Estimates for ideal, clean interfaces

compound, method, remark, work of separation [J/m²]
TaSi2(0001) covered by CuAu(101), ML-predicted r2SCAN+rVV10, "this method has passed no lab check, and failed one on pairs that react", 3.1
Rb2Se3(010)/RbAgO(110), ML-predicted r2SCAN+rVV10, -, 0.4
Ba2NF(10-14)/MgAl2C2(0001), ML-predicted r2SCAN+rVV10, -, 0.9
Im-3m Mo(110) on Pnma Pt2Ge3(100), ML-predicted r2SCAN+rVV10, -, 3.6
Bi3Se4(0001)/Nb(100), ML-predicted r2SCAN+rVV10, -, 3.4
Y4C5(110)/Sr3SiO(010), ML-predicted r2SCAN+rVV10, this method failed a lab check: work of separation, 1.4
Pt3Ge(101)/ZrMo2(111), ML-predicted r2SCAN+rVV10, -, 5.4
KNbO3(010)/trigonal Si3N4(10-10), ML-predicted r2SCAN+rVV10, -, 2.4
Ta2GaC(0001)/Li2Se(110), ML-predicted r2SCAN+rVV10, this method failed a lab check: work of separation, 1.5
ScPt(111)/SrPd2(111), ML-predicted r2SCAN+rVV10, -, 2.3
PtGe2(010)/ZrGe2(021), ML-predicted r2SCAN+rVV10, -, 1.7
I4/m Hf5Te4(110) on Fm-3m LiI(100), ML-predicted r2SCAN+rVV10, this method failed a lab check: work of separation, 0.4